Output of a DFT surrogate (not first-principles results)

We ran ML-DFT (r2SCAN) on ScYB2O6 [R-3, #148] and found that its linear birefringence is 0.08.

When La4Y2Zn3O12 [P-3] is calculated with ML-hybrid DFT (HSE06), the linear birefringence is 0.03.